# Predictions of a model fitted to DFT for real and hypothetical materials

## HfSiO4 with a NiZr metal gate
ML-r²SCAN results
remark: a learned potential made the glass
unrelaxed work of separation: 2.3 J/m²

## Al2O3 with a crystalline NbWC2 metal gate, interfacial oxygen 7 nm⁻²
ML-r²SCAN results
remark: a learned potential made the glass
unrelaxed work of separation: 1.7 J/m²

## ZrO2 with a crystalline Sb3Ru metal gate, interfacial oxygen 7 nm⁻²
ML-r²SCAN results
remark: a learned potential made the glass
unrelaxed work of separation: 2.0 J/m²

## Al2O3 with a Zn3Al metal gate
ML-r²SCAN results
remark: a learned potential made the glass
unrelaxed work of separation: 1.1 J/m²